Machine-learning estimates, not calculations

Task: estimate the estimated r²SCAN result for Be-vacancy-assisted migration of Be-site Sr in wurtzite beryllium oxide (P63mc, #186) (-2 charge state).
Answer: migration barrier 2.39 eV

Q: What does ML-estimated HSE06 give for Fe on In's site next to Zn on Ga's site in InGaZnO4 (P2/m) (an ordered alloy) (remark: shallow levels aren't counted)?
A: The trap depth Ec − Et (0/-1) is 2.12 eV.

Task: estimate the ML-predicted HSE06 result for Te hopping between interstitial positions in ordered ferroelectric Hf0.5Zr0.5O2 (Pc, #7) (-2 charge state).
Answer: migration barrier 1.23 eV

Task: estimate the ML-estimated r²SCAN result for vanadium migration by the interstitial mechanism in SiGe (F-43m) (ordered zinc-blende, charge +2).
Answer: migration barrier 1.44 eV

Q: What does ML-predicted HSE06 give for C on Zr's site next to Sc on Zr's site in monoclinic ZrO2 (P21/c) (remark: shallow levels aren't counted)?
A: The trap level Et − Ev (+3/+2) is 0.25 eV.

Task: estimate the ML-HSE06 result for As hopping between interstitial positions in rhombohedral lanthanum aluminate (R-3c, #167) (+1 charge state).
Answer: migration barrier 1.39 eV

Q: What does estimated HSE06 give for W on Zn's site next to interstitial C in ZnTe (F-43m) (remark: shallow levels aren't counted)?
A: The trap level Et − Ev (+1/0) is 0.65 eV.

Task: estimate the surrogate HSE06 result for a Fe–Mn defect pair (FeZn–MnZn) in zinc-blende ZnS (F-43m, #216).
Answer: complex binding energy for (Fe_{Zn}–Mn_{Zn})^{+1} formed from Fe_{Zn}^{0} + Mn_{Zn}^{+1} (energy cost of separating the pair) 0.26 eV

Task: estimate the estimated HSE06 result for a Se–Si defect pair (SeN–SiAl) in 2H-aluminum nitride.
Answer: complex binding energy for (Se_{N}–Si_{Al})^{+1} formed from Se_{N}^{0} + Si_{Al}^{+1} (energy cost of separating the pair) 0.49 eV

Q: What does ML-HSE06 give for a Mg–Na defect pair (MgMo–NaMo) in 2H-molybdenum disulfide?
A: The complex binding energy for (Mg_{Mo}–Na_{Mo})^{-2} formed from Mg_{Mo}^{-1} + Na_{Mo}^{-1} (energy cost of separating the pair) is 1.17 eV.

Q: What does ML-estimated HSE06 give for a N–Zr defect pair (NO–ZrHf) in zircon-type hafnium silicate?
A: The complex binding energy for (N_{O}–Zr_{Hf})^{-2} formed from N_{O}^{-1} + Zr_{Hf}^{-1} (energy cost of separating the pair) is -0.5 eV.

Q: What does surrogate HSE06 give for Ca on Al's site next to Nb on Al's site in alpha-Al2O3 (R-3c)?
A: The complex binding energy for EF at midgap (energy cost of separating the pair) is 0.84 eV.

Task: estimate the ML-predicted r²SCAN result for vanadium migration by the interstitial mechanism in SiC (P63mc) (4H, charge 0).
Answer: migration barrier 2.81 eV

Task: estimate the surrogate HSE06 result for a F–Y defect pair (FO–YGa) in β-gallium oxide (C2/m, #12).
Answer: complex binding energy for EF at the CBM (energy cost of separating the pair) 0.16 eV

Q: What does surrogate HSE06 give for a Ba–Ge defect pair (BaSi–GeSi) in silicon-I?
A: The complex binding energy for (Ba_{Si}–Ge_{Si})^{0} formed from Ba_{Si}^{0} + Ge_{Si}^{0} (energy cost of separating the pair) is 0.36 eV.

Task: estimate the ML-r²SCAN result for Pt hopping between interstitial positions in tetragonal tin monoxide (P4/nmm, #129) (neutral).
Answer: migration barrier 0.94 eV

Q: What does surrogate HSE06 give for a Ca–Si defect pair (CaLa–SiLa) in A-lanthanum oxide (remark: shallow levels aren't counted)?
A: The trap depth Ec − Et (+2/+1) is 4.67 eV.

Q: What does surrogate HSE06 give for a B–Ga defect pair (BIn–GaIn) in ZB indium phosphide?
A: The complex binding energy for (B_{In}–Ga_{In})^{0} formed from B_{In}^{0} + Ga_{In}^{0} (energy cost of separating the pair) is -0.08 eV.

Q: What does estimated HSE06 give for a Cd–Ti defect pair (CdIn–TiIn) in bixbyite indium oxide (Ia-3, #206) (remark: shallow levels aren't counted)?
A: The trap level Et − Ev (+1/0) is 0.47 eV.

Task: estimate the surrogate HSE06 result for Ag on Zr's site next to Al on Zr's site in ZrSiO4 (I41/amd) (remark: shallow levels aren't counted).
Answer: trap level Et − Ev (0/-1) 0.77 eV

Q: What does estimated HSE06 give for a Si–Co defect pair (Si_{Ga}–Co_{i}) in zinc-blende gallium arsenide (remark: shallow levels aren't counted)?
A: The trap level Et − Ev (+2/0) is 1.26 eV.

Q: What does surrogate HSE06 give for a vacancy–Na defect pair (V_{Hf}–Na_{i}) in m-hafnium oxide?
A: The complex binding energy for EF at the CBM (energy cost of separating the pair) is 3.1 eV.

Task: estimate the surrogate HSE06 result for Cd on Zn's site next to Zn on O's site in wurtzite ZnO (P63mc).
Answer: complex binding energy for EF at midgap (energy cost of separating the pair) 0.59 eV

Task: estimate the ML-predicted HSE06 result for a Sn–vacancy defect pair (SnCa–VCa) in alpha-calcium fluoride.
Answer: complex binding energy for neutral defects (energy cost of separating the pair) 8.78 eV

Q: What does ML-estimated HSE06 give for Ge on Sn's site next to N on O's site in rutile SnO2 (P42/mnm)?
A: The complex binding energy for (Ge_{Sn}–N_{O})^{-1} formed from Ge_{Sn}^{0} + N_{O}^{-1} (energy cost of separating the pair) is -0.04 eV.

Task: estimate the ML-estimated HSE06 result for a Ca–Mg defect pair (CaY–MgY) in cubic yttrium oxide.
Answer: complex binding energy for EF at midgap (energy cost of separating the pair) -0.16 eV

Q: What does ML-predicted HSE06 give for a Si atom occupying an Al lattice site complexed with a vanadium interstitial defect in zinc-blende aluminum arsenide?
A: The complex binding energy for neutral defects (energy cost of separating the pair) is 0.47 eV.

Q: What does ML-predicted HSE06 give for a C–C defect pair (C_{i}–C_{i}) in α-gallium nitride?
A: The complex binding energy for (C_{i}–C_{i})^{+2} formed from C_{i}^{+1} + C_{i}^{+1} (energy cost of separating the pair) is 2.04 eV.

Task: estimate the ML-HSE06 result for Be on B's site next to Hf on B's site in BN (F-43m).
Answer: complex binding energy for EF at midgap (energy cost of separating the pair) 0.83 eV

Q: What does surrogate HSE06 give for a S–Zr defect pair (SAs–ZrIn) in CuAu-type In0.5Ga0.5As (ordered mixed crystal)?
A: The complex binding energy for EF at midgap (energy cost of separating the pair) is -0.39 eV.

Q: What does estimated HSE06 give for a Sc–vacancy defect pair (ScGa–VSb) in zinc-blende gallium antimonide (F-43m, #216) (remark: shallow levels aren't counted)?
A: The trap level Et − Ev (+1/-1) is 0.32 eV.

Task: estimate the surrogate r²SCAN result for As hopping between interstitial positions in rutile germanium dioxide (P42/mnm, #136) (-1 charge state).
Answer: migration barrier 1.01 eV